Within ML-r2SCAN+rVV10, P21/m Ir4Si5(001) on Fm-3m LaBi(100) (remark: this method failed a lab check) is found to have a work of separation (WoS) of 1.63 J/m2.
The (001) surface of Rb4MgMoN4 (I222) was studied in ML-r2SCAN, where its surface energy equals 0.30 J/m2.
Within an ML model of a dielectric-dependent hybrid + spin-orbit coupling, the BiIn0.75Lu0.25O3/NaSbO3 heterojunction grown on NdGaO3(001) (remark: this method failed a lab check) is found to have a valence-band edge of BiIn0.75Lu0.25O3 above that of NaSbO3 of 1.88 eV.
Within ML-DD-r2SCANH with spin-orbit coupling, ordered K1.5Rb0.5ZnSiTe4 (P222) is found to have an estimated band gap of 2.16 eV.
Mg2Be3Hg4Se9 (P-1) (temperature: 300) was studied in ML-r2SCAN+rVV10, where its average lattice thermal conductivity κL at 300 K without isotope scattering (Boltzmann transport equation, r2SCAN) equals 0.71 W/(m·K).
Si vacancy in MnCoSi4 (C2/m) (in the growth that favours it most) was studied in ML-r2SCAN with HSE06 band edges (remark: further charges may be stable), where its formation energy for EF in the middle of the band gap equals 1.69 eV.
Within ML-r2SCAN+rVV10, Tb2YSe3 (I4/mmm) is found to have a ΔEf of -2.06 eV per atom.
Within ML-r2SCAN+rVV10, amorphous S33As33Se34 (remark: a learned potential made the glass) is found to have a formation energy E_f of -0.02 eV per atom.
Within ML-HSE06, a (001)-oriented surface of magnesium metasilicate (P-1) (from the bulk band edges) is found to have a valence band maximum below the vacuum level of 8.36 eV.
non-crystalline Zr0.53Hf0.25Ti0.22O2 was studied in ML-r2SCAN+rVV10 (remark: a learned potential made the glass), where its formation energy E_f equals -3.61 eV per atom.
Na3AgBr3Cl9 (R-3) was studied in ML-r2SCAN, where its G equals 4.76 GPa.
the LaGa0.25Y0.75O3/Sr0.5Pb0.5HfO3 heterojunction grown on BaTiO3(001) was studied in an ML model of a dielectric-dependent hybrid + spin-orbit coupling (remark: this method failed a lab check), where its valence-band edge of LaGa0.25Y0.75O3 above that of Sr0.5Pb0.5HfO3 equals -0.66 eV.
non-crystalline Si0.37Al0.34Ba0.29O1.54 was studied in ML-r2SCAN+rVV10 (remark: a learned potential made the glass), where its modulus of elasticity equals 63 GPa.
LuAgS2 (P3m1) was studied in ML-r2SCAN, where its ΔEf equals -1.50 eV per atom.
Within ML-r2SCAN+rVV10, TlHf4S8 (R-3m) is found to have an estimated band gap of 0.00 eV.
Within ML-r2SCAN, crystalline Nb3WC4 on amorphous ZrO2 (remark: a learned potential made the glass; this method failed a lab check) is found to have an EWF of 4.05 eV.
Within ML-HSE06, LaThPo2 (R-3) is found to have an estimated band gap of 0.00 eV.
Sr2BiTaO6 (R-3) was studied in ML-r2SCAN+rVV10, where its estimated band gap equals 2.90 eV.
Within ML-RPBE, a (100)-oriented surface of La2VO4(AsO4) (I-4m2) is found to have a RPBE Ead(OH) of 2.12 eV.
Within ML-r2SCAN+rVV10, K2PoO2 (P-3m1) is found to have a ΔEf of -1.30 eV per atom.
Within ML-r2SCAN+rVV10 with HSE06 band edges, the point defect Ca(In) in ordered In0.875Al0.125P (F-43m) (in the growth environment that most promotes this defect) (remark: further charges may be stable) is found to have a formation energy for EF in the middle of the band gap of 1.68 eV.
Within ML-RPBE, a (211)-oriented surface of Co3Ge2 (P4/mbm) is found to have an O adsorption energy (RPBE) of 0.10 eV.
Within ML-r2SCAN, Ba4SrGe3 (I4/mcm) is found to have a bulk modulus K of 27.4 GPa.
Within ML-r2SCAN, Sc4SnS8 (F-43m) is found to have an estimated band gap of 0.59 eV.